Rough figures, taken from calculations and perturbed at random.

Our approximate DFT-r2SCAN estimate of the impurity energy at the interface relative to the Ge interior for Sb substituting for Ge at the interface between GaAs and the Ge(110) substrate (1.46×10¹⁴ per cm²) is about -0.10 eV.
For reference, the approximate DFT-HSE06 impurity energy at the interface relative to the Ge interior for Ga replacing Ge or Si at the interface between Ge and the Si(110) substrate (1.59×10¹⁴ per cm²) is 0.11 eV.
Approximate DFT-r2SCAN puts the impurity energy at the interface relative to the Ge interior for Ge on (001)-oriented Si0.25Ge0.75 with P occupying Ge or Si lattice sites at the interface (1.59×10¹⁴ per cm²) (remark: the alloy is an ordered stand-in) at -0.11 eV.
With approximate DFT-HSE06, the impurity energy at the interface relative to the Si interior for the Li interstitial at the interface between Si0.5Ge0.5 and the Si(111) substrate (1.95×10¹⁴ per cm²) (remark: the alloy is an ordered stand-in) is 0.0 eV.
Next is the In0.25Ga0.75N/GaN(0001) heterojunction with an interfacial H interstitial (2.85×10¹⁴ per cm²), where approximate DFT-r2SCAN puts the dopant energy at the interface relative to that in bulk In0.25Ga0.75N at -0.03 eV.
For reference, the approximate DFT-r2SCAN impurity energy at the interface relative to the Si interior for Sn in place of Ge or Si at the interface of Si0.5Ge0.5 on Si(110) (1.19×10¹⁴ per cm²) (remark: the alloy is an ordered stand-in) is 0.05 eV.
Here the dopant energy at the interface relative to that in bulk AlN for substitutional C on the N site at the AlN/GaN(0001) interface (2.85×10¹⁴ per cm²) is given by approximate DFT-HSE06 as -0.89 eV.
For a system consisting of In in place of Al or Ga at the interface of Al0.25Ga0.75As on GaAs(001) (0.78×10¹⁴ per cm²), the approximate DFT-r2SCAN dopant energy at the interface relative to that in bulk GaAs is 0.01 eV.
Note that the approximate DFT-r2SCAN dopant energy at the interface relative to that in bulk Si0.25Ge0.75 for interstitial H at the Ge/Si0.25Ge0.75(001) interface (1.59×10¹⁴ per cm²) (remark: the alloy is an ordered stand-in) is about 0.12 eV.
The predicted dopant energy at the interface relative to that in bulk In0.5Ga0.5As for Ga- or In-site Al at the In0.5Ga0.5As-on-InP(001) interface (1.43×10¹⁴ per cm²), using approximate DFT-HSE06, is -0.14 eV.
For the dopant energy at the interface relative to that in bulk In0.5Ga0.5As for Ga- or In-site Al at the In0.5Ga0.5As-on-InP(001) interface (0.72×10¹⁴ per cm²), the approximate DFT-r2SCAN value is about -0.2 eV.
We report the approximate DFT-r2SCAN impurity energy at the interface relative to the Ge interior for B replacing Ge or Si at the interface between Ge and the Si(001) substrate (0.84×10¹⁴ per cm²) as 0.08 eV.
The approximate DFT-HSE06 impurity energy at the interface relative to the Si interior for the F interstitial at the interface between Si0.5Ge0.5 and the Si(001) substrate (1.69×10¹⁴ per cm²) (remark: the alloy is an ordered stand-in) is about 0.0 eV.
The approximate DFT-r2SCAN prediction for the dopant energy at the interface relative to that in bulk Si0.5Ge0.5 of aluminum substituted for germanium or silicon at the interface of Si0.5Ge0.5 grown on Si(110) (1.19×10¹⁴ per cm²) (remark: the alloy is an ordered stand-in) is 0.02 eV.
The entry for Al- or Ga-site Cd at the AlAs-on-GaAs(001) interface (0.78×10¹⁴ per cm²) records the approximate DFT-r2SCAN dopant energy at the interface relative to that in bulk AlAs as -0.1 eV.
The approximate DFT-r2SCAN number for the dopant energy at the interface relative to that in bulk GaAs of Al- or Ga-site Be at the AlAs-on-GaAs(001) interface (1.56×10¹⁴ per cm²) is 0.10 eV.
In the approximate DFT-r2SCAN description of Ga- or In-site Be at the In0.5Ga0.5As-on-InP(001) interface (1.43×10¹⁴ per cm²), the dopant energy at the interface relative to that in bulk In0.5Ga0.5As is 0.02 eV.
